At the ML-DD-RSH-CAM level, Li on Ca's site in CaAgIrF6 (P-31c) (remark: further charges may be stable) shows a trap level E$_t$ − E$_v$ (0/+) of 1.06 eV.

According to ML-r2SCAN, CaHfNi$_2$Al$_4$ (Amm2) has an intrinsic resistivity at 300 K of 22.4 uOhm cm.

At the ML-r2SCAN level, YTaO$_2$(TeO$_3$)$_2$ (Cmce) shows an ε(0) of 20.8.

According to ML-r2SCAN, bismuth titanate (Bi$_4$Ti$_3$O$_{12}$) (Cc) has a formation enthalpy of -2.29 eV per atom.

According to ML-r2SCAN, Mn2Rh3Ir2 (C2/m) has a plasma energy ħω_p of 3.12 eV.

At the ML model of the study of adsorption in HSE06+D4 (starting from r2SCAN's structures) level, a (110)-oriented surface of CuPdIn$_2$ (Fm$\bar{3}$m) shows an adsorption energy E$_{ads}$ of OH calculated using HSE06 with the D4 dispersion correction of 0.14 eV.

According to ML-r2SCAN+rVV10, MgInCeCl$_6$ (P$\bar{3}$1c) has a hole mass of 21.5 m_0.

At the ML-r2SCAN level, amorphous Hf$_{0.56}$Si$_{0.31}$La$_{0.13}$O$_{0.967}$N$_{0.645}$ (remark: a learned potential made the glass) shows a static dielectric constant ε$_0$ of 18.1.

At the ML-r2SCAN+rVV10 level, the VRh$_3$(111) (Pm$\bar{3}$m)/TiO$_2$(100) (P4$_2$/mnm) interface, coincidence cell 2 (remark: this method failed a lab check) shows a work of interfacial separation of 1.84 J m-2.

At the ML-r2SCAN+rVV10 with HSE06 band edges level, Co(0001) in contact with PbF$_2$(111) shows a Schottky barrier to the conduction band of 2.32 eV.

According to ML-r2SCAN, Cs6Rb6SeSO2F4 (I4) has an effective mass of electrons of 0.41 m_0.

At the ML-r2SCAN with HSE06 band edges level, Si substituting for Al in strontium hexaluminate (SrAl$_{12}$O$_{19}$) (P6$_3$mc) (remark: further charges may be stable) shows a trap level E$_t$ − E$_v$ (0/+) of 6.20 eV.

According to ML-r2SCAN+rVV10, Cr(110) in contact with LaGaO$_3$(120) (remark: this method failed a lab check) has a work of separation (WoS) of 2.25 J m-2.

At the ML-r2SCAN+rVV10 with HSE06 band edges level, the ML Bi$_2$Se$_3$/Bi(0001) interface (remark: this method failed a lab check) shows a Schottky barrier to the conduction band of -0.77 eV.

According to ML-r2SCAN+rVV10 with HSE06 band edges, a F interstitial defect in Hg$_3$CdS$_4$ (Pmn2$_1$) (at the allowed chemical potentials that minimize its formation energy) (remark: further charges may be stable) has a defect formation energy E^f for a mid-gap Fermi level of 0.83 eV.

At the ML-r2SCAN level, Ti9Nb3In2TeAs3 (P3m1) shows a K$_0$ of 134 GPa.

At the ML-rev-vdW-DF2 level, a (001)-oriented surface of Ta$_2$TeO$_3$ (P$\bar{1}$) shows an electron work function of 4.80 eV.

At the ML-RPBE level, the (10-11) surface of Ba2NiSi3 (P-62m) shows a carbon adsorption energy calculated with the RPBE functional of 2.62 eV.

According to ML-r2SCAN, the (010) surface of Tb2MnC4N8 (P-1) (remark: 4f levels left out) has a VBM depth below vacuum of 5.20 eV.

According to ML-HSE06, Rb2MnSb2S6 (P-1) has an ε$_{inf}$ of 5.29.

According to ML-r2SCAN+rVV10 with HSE06 band edges, the ML GeS/MoSi$_2$(110) interface (remark: this method failed a lab check) has a Schottky barrier to the conduction band of 0.89 eV.

According to ML-r2SCAN, the Ga–Pd antisite pair in YPdGa (P$\bar{6}$2m) (charge: 0) has a formation energy of a pair of neighbouring anti-site defects of 0.84 eV.

At the ML-r2SCAN with HSE06 band edges level, the TaSi$_2$/3C-SiC(110) contact (remark: this method failed a lab check) shows a Schottky barrier to the conduction band of 0.53 eV.

At the ML model of a dielectric-dependent hybrid + SOC level, a β-Y$_2$O$_3$/β-AlIn$_x$Ga$_{1-x}$O$_3$ (x = 0.5) heterostructure on a ($\bar{2}$01) β-AlGaO$_3$ substrate (remark: this method failed a lab check) shows a conduction band offset (β-AlIn$_{0.5}$Ga$_{0.5}$O$_3$ relative to β-Y$_2$O$_3$) of -1.65 eV.

According to ML-r2SCAN+rVV10, the ML PtSe$_2$/Ag(111) interface has an unrelaxed work of separation W$_{sep}$ of 0.90 J m-2.

According to ML-HSE06 + SOC, an Al$_x$Ga$_{1-x}$Sb (x = 0.9375)/In$_{0.3125}$Al$_{0.25}$Ga$_{0.4375}$As$_{0.75}$Sb$_{0.25}$ heterostructure on a (001) InAs$_{0.3125}$P$_{0.6875}$ substrate (remark: this method failed a lab check) has a conduction band offset (In$_{0.3125}$Al$_{0.25}$Ga$_{0.4375}$As$_{0.75}$Sb$_{0.25}$ relative to Al$_{0.9375}$Ga$_{0.0625}$Sb) of -0.59 eV.

At the ML-r2SCAN+rVV10 level, amorphous 49.7HfO$_2$-28.4ZrO$_2$-20.3TeO$_2$-1.5La$_2$O$_3$ (mol%) (remark: a learned potential made the glass) shows a formation energy per atom of -3.17 eV per atom.

According to ML-r2SCAN, Sc$_2$Zr$_4$Ta$_2$C$_7$ (C2/m) has an estimated band gap of 0.00 eV.

According to ML-r2SCAN, a neutral N vacancy in Mg19ScBi6N7 (P-6c2) (N-rich) has an E$_{form}$ of 3.51 eV.

According to ML-r2SCAN+rVV10, amorphous 44.5In$_2$O$_3$-43.8SiO$_2$-11.7Ga$_2$O$_3$ (mol%) (remark: a learned potential made the glass) has a formation energy per atom of -2.18 eV per atom.

At the ML-r2SCAN level, a (001)-oriented surface of LiPa$_2$TaO$_8$ (P$\bar{4}$2m) (from the bulk band edges) shows a VBM depth below vacuum of 6.14 eV.

According to ML-r2SCAN+U and HSE06, Na$_2$Co(SO$_4$)$_2$·4H$_2$O (P2$_1$/c) has an ε(0) of 5.86.